Formula & Symmetry & Case & Method & Remark & Result \\
\hline
Ga2 P2 Sr1 & R-3m & - & ML-DFT (r2SCAN) & - & predicted E$_{gap}$ 0.20 eV \\
Ca1 Ge2 Na1 Sb2 & P-3m1 & - & ML-r²SCAN+rVV10 & - & shear modulus μ 16.9 GPa \\
Ag8 Cs8 Hf8 S7 Se16 Te1 & P-1 & 300 K & ML-DFT (r2SCAN) & - & lattice thermal conductivity without isotope scattering 0.50 W/m-K \\
Dy2Cu2Sn & P-4m2 & - & ML-DFT (r2SCAN) & - & bulk modulus B 82 GPa \\
In$_{0.4375}$Ga$_{0.5625}$As/Al$_{0.25}$Ga$_{0.75}$As$_{0.625}$P$_{0.375}$ heterojunction grown on InP(001) & - & - & ML-HSE06+SOC & this method failed a lab check & hole barrier from In$_{0.4375}$Ga$_{0.5625}$As into Al$_{0.25}$Ga$_{0.75}$As$_{0.625}$P$_{0.375}$ 0.05 eV \\
amorphous Si68La32 oxynitride with 24% N & - & - & an ML model of a learned potential & - & density ρ 3.99 g/cm3 \\
Ni1 Se4 & P2$_1$/c & - & ML-r²SCAN+rVV10 & - & shear modulus μ 18.4 GPa \\
PbSn$_{0.25}$Ti$_{0.75}$O$_3$/Ca$_{0.5}$Pb$_{0.5}$HfO$_3$ heterojunction grown on SrZr$_{0.25}$Hf$_{0.75}$O$_3$(001) & - & - & an ML model of a dielectric-dependent hybrid+SOC & this method failed a lab check & hole barrier from PbSn$_{0.25}$Ti$_{0.75}$O$_3$ into Ca$_{0.5}$Pb$_{0.5}$HfO$_3$ -0.11 eV \\
Au$_3$Cu/diamond(001) metal-semiconductor junction & - & - & ML-DFT (r2SCAN) & - & interfacial energy 4.62 J/m^2 \\
a-As$_{31}$Sb$_{11}$S$_{58}$ & - & - & an ML model of a learned potential & - & density ρ 3.30 g/cm3 \\
Hf2 S16 Sc3 Ti2 Y3 & P4mm & - & ML-DFT (r2SCAN) & - & plasma frequency ω$_p$ 1.17 eV \\
ScP/Ga$_2$AsSb(001) metal-semiconductor junction & - & - & ML-DFT (r2SCAN) & - & interfacial energy 0.75 J/m^2 \\
Re1 V1 W2 & Immm & (015) face & ML-DFT (r2SCAN) & - & work function φ 4.24 eV \\
C$_{13}$H$_{14}$F$_2$N$_2$O$_2$RuP & P-1 & - & ML-r²SCAN+rVV10 & - & conduction-band effective mass 12.8 m0 \\
scandium(III) nitride & Cmc2$_1$ & Sc$_\text{i}$ diffusion, ion charge: 3, path: the easiest & ML-r²SCAN on a learned potential's paths & - & barrier height for migration 1.32 eV \\
Ca3MgTe3S & Pnma & - & ML-DFT (r2SCAN) & - & orientation-averaged linear expansion coefficient α(300 K) 15.3 ×10⁻⁶ K⁻¹ \\
BaSb$_2$O$_6$(11-20) (P-31m) on top of ZnCN$_2$(100) (I-42d) & - & - & ML-r²SCAN+rVV10 & this method failed a lab check & separation work 1.03 J/m^2 \\
Ag1 Si7 & P-43m & - & ML-DFT (r2SCAN) & - & orientation-averaged linear expansion coefficient α(300 K) 5.6 ×10⁻⁶ K⁻¹ \\
CuAl$_2$(211) (I4/mcm) on top of Ag$_3$AsS$_4$(010) (Pmn2$_1$) & - & - & ML-r²SCAN+rVV10 & this method failed a lab check & separation work 1.57 J/m^2 \\
Ba8 Pt9 Sc4 Se3 & Cmcm & - & ML-r²SCAN+rVV10 & - & bulk modulus B 51.6 GPa \\
Al8 Ba3 Sn1 Te16 & C2 & - & ML-DFT (r2SCAN) & - & bulk modulus B 22.5 GPa \\
amorphous Si44N23H33 at 2.402 g/cm³ & - & - & ML-DFT (r2SCAN) & a learned potential made the glass & static relative permittivity ε$_r$ 9.8 \\
Cs2 F3 Rb3 S8 Sr2 Ta2 & P-1 & - & ML-DFT (r2SCAN) & - & electronic part of the relative permittivity at the r²SCAN level 3.16 \\
Be7 Mo2 Ni1 O14 & P4$_2$/mnm & - & ML-DFT (r2SCAN) & without LO-TO splitting & highest optical phonon frequency at Γ 1004 cm-1 \\